# Estimates from a network trained on simulations (not simulated directly)

Calculations on the GaAs0.3125Sb0.6875–InAs0.5P0.5 heterointerface (substrate: InP(001)) with ML-HSE06 + SOC (remark: this method failed a lab check) yield a valence band discontinuity ΔE_v (positive if higher in GaAs0.3125Sb0.6875) of 0.69 eV.

Calculations on the GaAs–In0.5Al0.5As heterointerface (substrate: ZnSe(001)) with ML-HSE06 + SOC (remark: this method failed a lab check) yield a valence band discontinuity ΔE_v (positive if higher in GaAs) of 0.11 eV.

Calculations on GaAs0.875P0.125/Al0.4375Ga0.5625As0.5P0.5 on GaAs(110) with ML-HSE06 + SOC (remark: this method failed a lab check) yield a valence band discontinuity ΔE_v (positive if higher in GaAs0.875P0.125) of 0.38 eV.

With ML-HSE06 + SOC, we obtain for In0.125Al0.875As0.0625P0.9375/Ge on GaAs(110) (remark: this method failed a lab check) a valence band discontinuity ΔE_v (positive if higher in In0.125Al0.875As0.0625P0.9375) of -1.49 eV.

Calculations on the Si0.0625Ge0.9375–Si heterointerface (substrate: Ge(110)) with ML-HSE06 + SOC (remark: this method failed a lab check) yield a valence band discontinuity ΔE_v (positive if higher in Si0.0625Ge0.9375) of 0.53 eV.

With ML-HSE06 + SOC, we obtain for In0.25Ga0.75Sb/AlAs0.4375Sb0.5625 on InAs(001) (remark: this method failed a lab check) a valence band discontinuity ΔE_v (positive if higher in In0.25Ga0.75Sb) of 0.71 eV.

With ML-HSE06 + SOC, we obtain for Zn0.625Cd0.375S0.375Te0.625/Al0.75Ga0.25As0.5Sb0.5 on InP(110) (remark: this method failed a lab check) a valence band discontinuity ΔE_v (positive if higher in Zn0.625Cd0.375S0.375Te0.625) of -0.44 eV.

With ML-HSE06 + SOC, we obtain for the In0.3125Ga0.6875As0.75Sb0.25–Hg0.125Zn0.875S heterointerface (substrate: GaAs(001)) (remark: this method failed a lab check) a valence band discontinuity ΔE_v (positive if higher in In0.3125Ga0.6875As0.75Sb0.25) of 1.69 eV.

Calculations on the In0.1875Al0.5625Ga0.25Sb–In0.125Ga0.875As0.125Sb0.875 heterointerface (substrate: GaAs(001)) with ML-HSE06 + SOC (remark: this method failed a lab check) yield a valence band discontinuity ΔE_v (positive if higher in In0.1875Al0.5625Ga0.25Sb) of -0.11 eV.

With ML-HSE06 + SOC, we obtain for the ZnS–In0.25Al0.125Ga0.625As heterointerface (substrate: Cd0.625Mg0.375S(110)) (remark: this method failed a lab check) a valence band discontinuity ΔE_v (positive if higher in ZnS) of -1.23 eV.

Calculations on the Si0.40625Ge0.59375–In0.25Al0.125Ga0.625P heterointerface (substrate: Ge(110)) with ML-HSE06 + SOC (remark: this method failed a lab check) yield a valence band discontinuity ΔE_v (positive if higher in Si0.40625Ge0.59375) of 0.75 eV.

Calculations on In0.1875Al0.8125N/In0.0625Al0.3125Ga0.625N on GaN(0001) with ML-HSE06 + SOC (remark: this method failed a lab check) yield a valence band discontinuity ΔE_v (positive if higher in In0.1875Al0.8125N) of -0.17 eV.

Calculations on the In0.375Ga0.625As–In0.6875Al0.3125P heterointerface (substrate: InP(001)) with ML-HSE06 + SOC (remark: this method failed a lab check) yield a valence band discontinuity ΔE_v (positive if higher in In0.375Ga0.625As) of 0.53 eV.

With ML-HSE06 + SOC, we obtain for In0.75Al0.25As/In0.3125Al0.25Ga0.4375As0.8125Sb0.1875 on AlAs(001) (remark: this method failed a lab check) a valence band discontinuity ΔE_v (positive if higher in In0.75Al0.25As) of -0.18 eV.

Calculations on the Zn0.1875Cd0.8125Se–Al0.6875Ga0.3125P0.125Sb0.875 heterointerface (substrate: InP(001)) with ML-HSE06 + SOC (remark: this method failed a lab check) yield a valence band discontinuity ΔE_v (positive if higher in Zn0.1875Cd0.8125Se) of -1.31 eV.

Calculations on the AlSb–Al0.0625Ga0.9375Sb heterointerface (substrate: InP(001)) with ML-HSE06 + SOC (remark: this method failed a lab check) yield a valence band discontinuity ΔE_v (positive if higher in AlSb) of -0.43 eV.

With ML-HSE06 + SOC, we obtain for the Al0.1875Ga0.8125N–Mg0.25Cd0.125Zn0.625O heterointerface (substrate: ZnO(10−10)) (remark: this method failed a lab check) a valence band discontinuity ΔE_v (positive if higher in Al0.1875Ga0.8125N) of 0.10 eV.

With ML-HSE06 + SOC, we obtain for the Zn0.6875Mg0.3125S–Zn0.8125Cd0.1875S0.75Se0.25 heterointerface (substrate: GaAs(110)) (remark: this method failed a lab check) a valence band discontinuity ΔE_v (positive if higher in Zn0.6875Mg0.3125S) of -0.46 eV.

Calculations on the GaSb–MgSe0.25Te0.75 heterointerface (substrate: Zn0.5Cd0.5Te(001)) with ML-HSE06 + SOC (remark: this method failed a lab check) yield a valence band discontinuity ΔE_v (positive if higher in GaSb) of 1.63 eV.

Calculations on the In0.3125Al0.6875As–CdSe heterointerface (substrate: InP(001)) with ML-HSE06 + SOC (remark: this method failed a lab check) yield a valence band discontinuity ΔE_v (positive if higher in In0.3125Al0.6875As) of 0.49 eV.

Calculations on the In0.0625Ga0.9375As–Al0.1875Ga0.8125As heterointerface (substrate: GaAs(001)) with ML-HSE06 + SOC (remark: this method failed a lab check) yield a valence band discontinuity ΔE_v (positive if higher in In0.0625Ga0.9375As) of 0.14 eV.

With ML-HSE06 + SOC, we obtain for the ZnSe–Al0.4375Ga0.5625As heterointerface (substrate: Si0.75Ge0.25(001)) (remark: this method failed a lab check) a valence band discontinuity ΔE_v (positive if higher in ZnSe) of -0.72 eV.

Calculations on the Cd0.8125Mg0.1875S0.8125Te0.1875–Al0.625Ga0.375Sb heterointerface (substrate: In0.25Al0.75Sb(001)) with ML-HSE06 + SOC (remark: this method failed a lab check) yield a valence band discontinuity ΔE_v (positive if higher in Cd0.8125Mg0.1875S0.8125Te0.1875) of -1.23 eV.

With ML-HSE06 + SOC, we obtain for the GaP0.625Sb0.375–Zn0.0625Cd0.9375S heterointerface (substrate: Zn0.0625Cd0.9375S(001)) (remark: this method failed a lab check) a valence band discontinuity ΔE_v (positive if higher in GaP0.625Sb0.375) of 1.62 eV.

Calculations on the GaAs0.625P0.375–In0.75Ga0.25As heterointerface (substrate: GaAs(001)) with ML-HSE06 + SOC (remark: this method failed a lab check) yield a valence band discontinuity ΔE_v (positive if higher in GaAs0.625P0.375) of -0.37 eV.

With ML-HSE06 + SOC, we obtain for GaAs0.8125P0.1875/Al0.125Ga0.875As0.9375P0.0625 on GaAs(001) (remark: this method failed a lab check) a valence band discontinuity ΔE_v (positive if higher in GaAs0.8125P0.1875) of 0.04 eV.

With ML-HSE06 + SOC, we obtain for the Al0.1875Ga0.8125Sb–In0.375Ga0.625P heterointerface (substrate: InP(001)) (remark: this method failed a lab check) a valence band discontinuity ΔE_v (positive if higher in Al0.1875Ga0.8125Sb) of 0.95 eV.

Calculations on GaAs0.125P0.875/GaAs0.6875P0.3125 on GaAs(001) with ML-HSE06 + SOC (remark: this method failed a lab check) yield a valence band discontinuity ΔE_v (positive if higher in GaAs0.125P0.875) of -0.15 eV.

Calculations on the AlAs0.625P0.375–Al0.6875Ga0.3125P heterointerface (substrate: GaAs(110)) with ML-HSE06 + SOC (remark: this method failed a lab check) yield a valence band discontinuity ΔE_v (positive if higher in AlAs0.625P0.375) of 0.05 eV.

With ML-HSE06 + SOC, we obtain for the Ge–ZnSe0.9375Te0.0625 heterointerface (substrate: Si0.25Ge0.75(001)) (remark: this method failed a lab check) a valence band discontinuity ΔE_v (positive if higher in Ge) of 1.33 eV.

With ML-HSE06 + SOC, we obtain for the GaAs0.125Sb0.875–In0.8125Al0.1875P heterointerface (substrate: GaSb(110)) (remark: this method failed a lab check) a valence band discontinuity ΔE_v (positive if higher in GaAs0.125Sb0.875) of 0.85 eV.

With ML-HSE06 + SOC, we obtain for the Al0.75Ga0.25P0.25Sb0.75–In0.75Al0.25As heterointerface (substrate: GaSb(110)) (remark: this method failed a lab check) a valence band discontinuity ΔE_v (positive if higher in Al0.75Ga0.25P0.25Sb0.75) of 0.29 eV.